Wherever a method is named below, the value is a machine-learned estimate of what it would give, not a calculation or measurement. Some random noise has been added.

What does surrogate r2SCAN give for the interfacial segregation energy (energy at the preferred interface site, taking the semiconductor interior as zero) of the Al_Si substitutional defect at the junction of ZrIr3 and Si(111) (remark: an idealized interface)? -1.6 eV.
The segregation energy (best interface site versus semiconductor bulk, negative values favour pile-up) obtained with surrogate r2SCAN for interstitial Mn at the boundary between Si(001) and a film of NiGe (remark: an idealized interface) is -1.6 eV.
With exchange and correlation described by surrogate r2SCAN, the bulk-to-interface segregation energy for a single W interstitial at the interface of Ge(110) with an overlayer of LaGe (remark: an idealized interface) is -3.0 eV.
Next is the Al interstitial at the Ge(110) face beneath a layer of ZrGe (remark: an idealized interface), where surrogate r2SCAN puts the bulk-to-interface transfer energy (dopant energy at the best interface site minus that in the semiconductor) at about -2.3 eV.
Note that the surrogate r2SCAN interface segregation energy (referenced to the dopant inside the semiconductor, negative if the best interface site attracts it) for CaGe on Ge(110) with a substitutional Zn atom at the interface (remark: an idealized interface) is about -0.5 eV.
The interfacial segregation energy (energy at the preferred interface site, taking the semiconductor interior as zero) obtained with surrogate r2SCAN for Al on a host lattice site where ScAs meets Ge(111) (remark: an idealized interface) is -0.84 eV.
